Surrogate-model predictions

Q: What does ML-hybrid DFT (HSE06) give for P on Hf's site next to a vacancy of Hf in monoclinic HfO2 [P21/c] (remark: shallow levels aren't counted)?
A: The charge-state transition level (5-/3-) referenced to the VBM is 4.96 eV.